However they are worded, all statements below give machine-learned estimates of the named method's results, not calculations or measurements. Some random noise has been added.

Result for the Hf3Si2/Si(100) heterointerface hosting the O_i defect (remark: an idealized interface), surrogate r2SCAN meta-GGA level, segregation energy per dopant atom: -2.11 eV.
For the dopant segregation energy (best interface site relative to the semiconductor interior, negative if the interface is preferred) of an extra Pt atom between lattice sites at the interface of Fe3Si on Si(111) (remark: an idealized interface), surrogate r2SCAN meta-GGA yields -2.2 eV.
With surrogate HSE06 hybrid DFT, the total vacancy-dopant binding energy for a dopant-vacancy complex of composition Zn3MgV in diamond-cubic Ge (Fd-3m) (remark: all defects neutral) is about 3.2 eV.
The surrogate r2SCAN meta-GGA value of the interfacial segregation energy (energy at the preferred interface site, taking the semiconductor interior as zero) for the Nb_i defect at the interface of YCu2 on Si(111) (remark: an idealized interface) is about -1.14 eV.
For the interface segregation energy for In occupying one Ge site at the interface of Ni3Si on Ge(111) (remark: an idealized interface), the surrogate r2SCAN meta-GGA value is about -0.9 eV.
The surrogate HSE06 hybrid DFT binding energy of the complex (positive means attraction) for neutral defects for the Ga_{La}–Vac_{La} pair in hexagonal La2O3 (P-3m1) is about -0.2 eV.
With surrogate HSE06 hybrid DFT, the complex binding energy (sum of the two neutral formation energies minus that of the neutral pair) for an added H atom on top of the layer and an extra Zr atom on the monolayer on neighbouring sites in WSe2 monolayer is 1.2 eV.
The entry for B at an interstitial site at the Mg2La (relaxed from COD 2206344)/Si(111) interface (remark: an idealized interface) records the surrogate r2SCAN meta-GGA interfacial segregation energy (energy at the preferred interface site, taking the semiconductor interior as zero) as -3.7 eV.
For a system consisting of Ga(010)/ZrO2(110) (polar orthorhombic hafnia type) with 3.6e14 S atoms per square centimetre between film and substrate (remark: not checked against measurements), the surrogate r2SCAN meta-GGA film-substrate work of separation (including relaxation, with the impurity remaining on the surface where it is more stable) is 1.07 J/m2.
We report the surrogate r2SCAN meta-GGA segregation energy (negative when the best interface site is more stable than a site inside the semiconductor) for the Hf_i defect at the plane of contact between Os and Ge(100) (remark: an idealized interface) as about -3.5 eV.
Estimated energy of segregation (dopant at the optimal interface site minus dopant in the semiconductor) for Zn substituting for Si placed at the PtSn (relaxed from COD 1539840)-on-Si(111) interface (remark: an idealized interface) (surrogate r2SCAN meta-GGA): -2.1 eV.
This section concerns the Cl_As-Mn_i associate in CuAu-I ordered InGaAs2 (an ordered alloy), whose association energy (isolated defects minus complex) for neutral defects in surrogate HSE06 hybrid DFT is 0.67 eV.
Evaluating the pair binding energy for neutral pair from neutral constituents (positive if bound) for N on As's site next to Zn on B's site in cubic BAs (F-43m) with surrogate HSE06 hybrid DFT gives about 1.8 eV.
For a single Te atom replacing Si at the interface of PdSi (MnP type) on SiGe(110) (remark: an idealized interface), we find the surrogate r2SCAN meta-GGA best-site segregation energy (interface minus semiconductor interior) to be -2.33 eV.
When the O-P pair (OAs–PIn) in CuAu-I ordered In0.5Ga0.5As (atomically ordered alloy) is treated with surrogate HSE06 hybrid DFT, the Eb for neutral pair from neutral constituents (> 0 is attractive) is 1.21 eV.
